orthorhombic Nb7Ge3Te2Se22 (space group Pmmm) / ML-r2SCAN+rVV10 / cohesive energy: 4.34 eV/atom
tetragonal Co3Nb5Be2 (space group P4/mmm) / ML-r2SCAN / cohesive energy: 5.54 eV/atom